Estimated by a model fitted to DFT

2H-MoS2 (P63/mmc), Cl on S's site next to Sr on Mo's site
functional: ML-estimated HSE
remark: shallow levels aren't counted
charge-state transition level (0/−1) under the CBM: 1.12 eV

alpha-Al2O3 (R-3c), interstitial Cu next to interstitial Cu
functional: ML-predicted HSE
remark: shallow levels aren't counted
charge-state transition level (0/−2) under the CBM: 0.37 eV

beta-Ga2O3, Zn-Ta pair (Zn_Ga–Ta_Ga)
functional: surrogate HSE
remark: shallow levels aren't counted
charge-state transition level (+2/+1) under the CBM: 3.91 eV

zinc-blende GaAs (F-43m, No. 216), Mn-In pair (Mn_i–In_Ga)
functional: ML-predicted HSE
remark: shallow levels aren't counted
charge-state transition level (+1/0) under the CBM: 0.47 eV